Surrogate-model predictions

compound; theory; remark; ideal work of separation [J m-2]
Ni3B(010) deposited on Al(110); ML-predicted r²SCAN+rVV10; -; 4.68
Pnma SnSe(100) on R-3m RbErO2(10-14); ML-predicted r²SCAN+rVV10; -; 0.49
TiSi2(001) [Cmcm] deposited on Nd2O2S(0001); ML-predicted r²SCAN+rVV10; this method failed a lab check: work of separation; 1.2
R-3m B13C2(0001) on P6/mmm ZrB2(0001); ML-predicted r²SCAN+rVV10; -; 5.46
Ba4Sb2O(101) deposited on SmSI(0001); ML-predicted r²SCAN+rVV10; -; 0.42
Sr3V2O8(0001) deposited on MgPSe3(0001); ML-predicted r²SCAN+rVV10; -; 0.29
SnSe(010) [Cmcm] deposited on Ba5Nb4O15(0001); ML-predicted r²SCAN+rVV10; -; 0.44
TiGa3(001) deposited on Co2MnSn(111); ML-predicted r²SCAN+rVV10; -; 4.05
LaMg(100) deposited on SrNbO3(010); ML-predicted r²SCAN+rVV10; -; 2.95
ThO2(110) deposited on SrTa2O6(100); ML-predicted r²SCAN+rVV10; -; 1.47
BeTe(110) deposited on B6O(01-12); ML-predicted r²SCAN+rVV10; -; 1.23
R-3m Y2C(10-14) on Pnma HfSi(110); ML-predicted r²SCAN+rVV10; -; 2.08
NdZn(100) deposited on Ir2Si(001); ML-predicted r²SCAN+rVV10; -; 3.89
Pnma TaVO5(100) on P42/nmc HfO2(001); ML-predicted r²SCAN+rVV10; -; 0.44
FeNi3(111) deposited on cubic CdSe(111)A; ML-predicted r²SCAN+rVV10; this method failed a lab check: work of separation; 1.67
Co(0001) on WO3(−101) (monoclinic tungsten trioxide structure); ML-predicted r²SCAN+rVV10; this method failed a lab check: a work of adhesion's change between two substrates; 1.04
HoTl(110) deposited on MgMoN2(0001); ML-predicted r²SCAN+rVV10; this method failed a lab check: work of separation; 2.5
YbIn(110) deposited on SrN6(001); ML-predicted r²SCAN+rVV10; this method failed a lab check: work of separation; 1.05
NaCl(100) deposited on NdN(100); ML-predicted r²SCAN+rVV10; -; 0.42
Lu(10-11) deposited on MgTa2O6(100); ML-predicted r²SCAN+rVV10; this method failed a lab check: work of separation; 2.37
Ga(010) in contact with MgB-terminated MgB2(10−14) (aluminium diboride type); ML-predicted r²SCAN+rVV10; this method has passed no lab check, and failed one on pairs that react; 2.05
Bi(0001) in contact with Si3N4(10−10) (α-silicon nitride structure); ML-predicted r²SCAN+rVV10; this method failed its lab check; 0.66
V3S(100) deposited on Ba5Sb4(100); ML-predicted r²SCAN+rVV10; this method failed a lab check: work of separation; 1.77
Pnma Bi2S3(100) on Pnma MoO3(100); ML-predicted r²SCAN+rVV10; -; 0.24
CrB(111) deposited on LuS(100); ML-predicted r²SCAN+rVV10; -; 2.35
PdCoO2(01-12) deposited on CuRhO2(10-14); ML-predicted r²SCAN+rVV10; this method failed a lab check: work of separation; 1.6
NiSi(001) deposited on RbNdSe2(10-11); ML-predicted r²SCAN+rVV10; this method failed a lab check: work of separation; 0.84
P-3m1 PtSe2(0001) on I41/amd ThSiO4(100); ML-predicted r²SCAN+rVV10; this method failed a lab check: work of separation; 0.47
Ni3P(110) deposited on BaSe(100); ML-predicted r²SCAN+rVV10; this method failed a lab check: work of separation; 0.91
Fm-3m Co(100) on Fm-3m ThN(111); ML-predicted r²SCAN+rVV10; -; 4.16
Ti2InN(0001) deposited on Pd4Se(001); ML-predicted r²SCAN+rVV10; -; 5.14
Ge3N4(10-10) deposited on AlInP2(112) [zincblende (110)]; ML-predicted r²SCAN+rVV10; -; 2.13